The numbers that follow are not calculations or measurements: all are machine-learned estimates of what the specified method would give. Some random noise has been added.

For reference, the ML-estimated HSE06 association energy (neutral defects, positive means attraction) for the Ca$_{\mathrm{Zn}}$-Br$_{\mathrm{Se}}$ complex in ZnSe is 1.1 eV.
Within ML-estimated HSE06, the Eb for neutral pair from neutral constituents (> 0 is attractive) for Cl_S–Co_W in tungstenite (WS2) (P6_3/mmc, hexagonal) comes to 2.3 eV.
ML-estimated HSE06 pairing energy (neutral pair from neutral constituents, isolated defects minus complex) for the Zr-N pair (Zr_i–N_O) in cuprite (Cu2O): about 1.6 eV.
In this work, the binding energy (positive if they attract) (between neutral defects) for the (Al_{Ca} + Au_{i}) complex in cubic CaF2 at the ML-estimated HSE06 level is about 4.83 eV.
ML-estimated HSE06 puts the E_bind (isolated defects minus complex) for neutral defects for the complex formed by N substituting for O and Y substituting for Cu in cuprite red copper oxide at 1.6 eV.
The ML-estimated HSE06 prediction for the complex binding energy (positive means attraction) for neutral pair from neutral constituents of the F–Pt complex (F_i–Pt_i) in anatase titania (I41/amd, no. 141) is about 3.4 eV.
For a system consisting of interstitial Cu next to interstitial Nb in α-Al2O3 (R-3c), the ML-estimated HSE06 binding energy (positive if they attract) (between neutral defects) is 0.0 eV.
The ML-estimated HSE06 result for the E_b for neutral pair from neutral constituents (energy released on pairing) of a S–N defect pair (S_O–N_i) in corundum (Al2O3) is 0.2 eV.
For the binding energy (neutral defects, positive = bound) for the Naᵢ-H_O associate in ceria (CeO₂) (#225), the ML-estimated HSE06 value is 1.6 eV.
Question: For a complex of an O substitutional on C and the Li interstitial in zinc-blende SiC, what is the binding energy (positive if they attract) (between neutral defects) in ML-estimated HSE06? Answer: 0.76 eV.
Evaluating the binding energy of the complex for neutral defects (isolated defects minus complex) for a vacancy of Si next to Zn on Si's site in Si2N2O (Cmc21) with ML-estimated HSE06 gives about 2.9 eV.
The ML-estimated HSE06 value of the binding energy Eb for neutral defects (energy released on pairing) for cobalt in an interstitial position paired with nitrogen in an interstitial position in monoclinic ordered Hf0.5Zr0.5O2 (Pc, alloy with ordered site occupancy) is 4.6 eV.
For a vacancy on the Te sublattice in 1L MoTe2 after capturing the N adatom (remark: all defects neutral), the binding energy expected from ML-estimated HSE06 is 3.1 eV.
For a zinc interstitial complexed with an aluminum interstitial in tetragonal SrTiO<sub>3</sub>, the complex binding energy for neutral pair from neutral constituents (positive means attraction) at the ML-estimated HSE06 level of theory is 0.4 eV.
In the case of interstitial Co next to interstitial Nb in Cu2O (Pn-3m), the binding energy of the complex for neutral defects (positive if bound) from ML-estimated HSE06 is 1.83 eV.
Method: ML-estimated HSE06; property: binding energy (positive if they attract) (between neutral defects); structure: interstitial Pt next to interstitial Sc in zinc-blende GaP (F-43m); value: 1.3 eV.
Checked the ML-estimated HSE06 association energy (neutral pair from neutral constituents, energy released on pairing) for a Ca–Si defect pair (CaCe–SiO) in fluorite CeO₂ and got 1.53 eV.
